Estimates, from a fitted model

Columns: ML-estimated band gap [electron volts]; ML-estimated shear modulus [gigapascals]; ML-estimated Debye θ [kelvins]; ML-estimated thermal conductivity κ [W/(cm K)]; ML-estimated low-frequency dielectric constant
ZnGeP₁.₇As₀.₃: 1.87 50 410 0.13 12
CsEu₃Mn₇P₇: 0.60 32 280 0.028 17
SrCoSeO: 1.49 29 260 0.025 12
Cl₀.₀₃₃₅Ir₀.₆₃₆₅S₂: 1.69 69 350 0.09 12
CdSiBi2O6: 3.09 39 310 0.015 28
Sn₁.₄₆Pb₁.₅₄O₄ (Pbam): 2.65 55 330 0.032 38
CeGa₄KSe₈: 2.22 18 210 0.008 11
B₂Ni₃S₆: 1.43 36 350 0.044 10
Ga1.25Cu0.75S2.7: 1.66 30 320 0.031 10
Li₀.₉₅Ag₀.₀₅Nb₂PSe₁₀: 1.18 13 180 0.010 11
Ba₁₈Br₂MoO₅Se₁₅: 2.21 19 180 0.009 13
AsTe₃Tl: 0.49 12 130 0.0053 43
LaYSbClO4: 2.99 35 320 0.020 16
Ag₄Ga₄Se₈SnTe₆: 1.13 15 180 0.0052 14
ZnY2S3.56Se0.44: 2.60 29 300 0.026 12
F₃O₄SbSn₃: 3.08 20 240 0.015 25